| crystal | space group | method | result |
|---|---|---|---|
| Sc3Al6B2P6 | Cm | ML-r²SCAN | unscreened plasma frequency 2.57 eV |
| Ta6WRu5 | Immm | ML-r²SCAN | unscreened plasma frequency 3.97 eV |
| Bi2Se | C2/m | ML-r2SCAN+rVV10 | unscreened plasma frequency 4.43 eV |
| HoTaB3C | Cm | ML-r2SCAN, from the Fermi surface | ⟨ħω_p⟩ 3.93 eV |
| Hf9Ti3Sn3GePd2 | P4/mmm | ML-r²SCAN | unscreened plasma frequency 2.60 eV |
| Co2Au3Al3 | P4/mmm | ML-r²SCAN | unscreened plasma frequency 5.05 eV |
| Sr2Ga2Cl2P | Imma | ML-r²SCAN | unscreened plasma frequency 2.71 eV |
| HfPdGe | P-62m | ML-r²SCAN | unscreened plasma frequency 1.77 eV |
| TiVGeN | P-3m1 | ML-r²SCAN | unscreened plasma frequency 3.86 eV |
| Te2Co2In | Immm | ML-r²SCAN | unscreened plasma frequency 2.31 eV |
| Ta2Lu2C | R-3m | ML-r²SCAN | unscreened plasma frequency 3.19 eV |
| La3Al6Ga8AgRh2 | C2 | ML-r²SCAN | unscreened plasma frequency 3.22 eV |